Estimated by a model fitted to DFT

We ran ML-HSE06 on an interstitial C atom adjacent to a single Sc atom replacing Zr in monoclinic ZrO2 (remark: shallow levels aren't counted) and found that its location of ε(-2/-3) above the valence band edge is 3.88 eV.

We ran surrogate HSE06 on a complex of substitutional P on the Ga sublattice and the Ga vacancy in zinc-blende GaAs (remark: shallow levels aren't counted) and found that its transition level above valence band (0/-1) is 0.28 eV.

When the Fe-on-Al substitution and one Si atom in place of a host Al atom side by side in α-Al2O3 is calculated with ML-predicted HSE06 (remark: shallow levels aren't counted), the +3/+2 thermodynamic level (from VBM) is 0.06 eV.

We ran ML-HSE06 on a nearest-neighbor pair of a H interstitial and Te in place of one O atom in HfO2 (space group Pca21) (remark: shallow levels aren't counted) and found that its ε(+3/+1) − E_V is 1.8 eV.

When Br on Si's site next to Mg on Si's site in 3C-SiC is calculated with surrogate HSE06 (remark: shallow levels aren't counted), the transition level above valence band (0/-1) is 1.65 eV.

When Be on Mo's site next to interstitial Cu in bulk 2H-MoS2 is calculated with surrogate HSE06 (remark: shallow levels aren't counted), the transition level for 0/-1 relative to the VBM is 0.13 eV.

When the S_O-F_i complex in α-quartz SiO2 (space group P3221) is calculated with ML-estimated HSE06 (remark: shallow levels aren't counted), the (+1/0) level measured from the valence band maximum is 2.8 eV.

We ran estimated HSE06 on a Mn_i interstitial beside O in place of one C atom in C (space group Fd-3m) (remark: shallow levels aren't counted) and found that its ε(0/-1) − E_V is 3.78 eV.

When Si in place of one Ga atom paired with Te substituting for O in β-Ga2O3 is calculated with estimated HSE06 (remark: shallow levels aren't counted), the +5/+3 ionization level above the VBM is 0.66 eV.

When Mg on Zr's site next to W on Zr's site in HfZrO4 (space group Pc) (an ordered alloy) is calculated with ML-predicted HSE06 (remark: shallow levels aren't counted), the position of the -3/-5 level above the VBM is 5.31 eV.

We ran surrogate HSE06 on the first-neighbour pair formed by substitutional B on the In site and one Zn atom in place of a host In atom in c-In2O3 (remark: shallow levels aren't counted) and found that its ε(0/-1) referenced to the valence band edge is 1.23 eV.

When Sn incorporated on the Al sublattice paired with a vanadium interstitial in AlN is calculated with ML-HSE (remark: shallow levels aren't counted), the acceptor ionization energy (0/-1) is 4.75 eV.

When an arsenic atom occupying a nitrogen site next to substitutional sodium on the gallium sublattice in wurtzite GaN is calculated with surrogate HSE06 (remark: shallow levels aren't counted), the transition level for +1/0 relative to the VBM is 0.89 eV.

We ran ML-predicted DFT-HSE06 on Ta on Hf's site next to interstitial vanadium (V, which isn't a vacancy) in HfSiO4 (space group I41/amd) (remark: shallow levels aren't counted) and found that its (-/2-) level relative to the valence band maximum is 6.05 eV.

When a complex of sodium on the aluminum site and tungsten replacing a lanthanum atom in rhombohedral perovskite LaAlO3 is calculated with ML-HSE06 (remark: shallow levels aren't counted), the ε(+2/+1) referenced to the valence band edge is 0.53 eV.

We ran estimated HSE06 on B at a site normally held by Si next to the Sr-on-Si substitution in β-Si3N4 (remark: shallow levels aren't counted) and found that its E(-1/-2) − E_VBM is 2.24 eV.